- NiO$_{6}$Se$_{2}$Tl$_{2}$ (C2/m, #12): ML-r2SCAN+U hole effective mass m$_{h}$* 1.50 mₑ
- O$_{8}$S$_{2}$Sn (P2$_{1}$/c, #14): ML-DFT-r2SCAN hole effective mass m$_{h}$* 12.4 mₑ
- C$_{14}$H$_{14}$INO$_{4}$ (P$\bar{1}$, #2): ML-r2SCAN+rVV10 hole effective mass m$_{h}$* 8.8 mₑ
- ErKMo$_{2}$O$_{8}$ (C2/c, #15): ML-DFT-r2SCAN hole effective mass m$_{h}$* 4.1 mₑ
- C$_{30}$H$_{34}$O$_{2}$ (P$\bar{1}$, #2): ML-r2SCAN+rVV10 hole effective mass m$_{h}$* 8.2 mₑ
- BaGe$_{3}$O$_{5}$ (P$\bar{3}$1m, #162): ML-DFT-r2SCAN hole effective mass m$_{h}$* 1.24 mₑ
- GeK$_{4}$P$_{4}$S$_{12}$ (C2/c, #15): ML-r2SCAN+rVV10 hole effective mass m$_{h}$* 4.2 mₑ
- Ca$_{3}$SSe$_{3}$Sr (P1, #1): ML-r2SCAN+rVV10, averaged at 300 K average hole effective mass 0.86 mₑ
- BrHgSTl (Pmma, #51): ML-r2SCAN+rVV10 hole effective mass m$_{h}$* 0.91 mₑ
- CClN$_{3}$Y$_{2}$ (Cmmm, #65): ML-DFT-r2SCAN hole effective mass m$_{h}$* 1.29 mₑ
- FeIO$_{8}$Sc$_{2}$ (P2$_{1}$/c, #14): ML-DFT-r2SCAN hole effective mass m$_{h}$* 5.1 mₑ
- B$_{2}$InNa$_{3}$O$_{6}$ (P2$_{1}$/c, #14): ML-DFT-r2SCAN hole effective mass m$_{h}$* 5.9 mₑ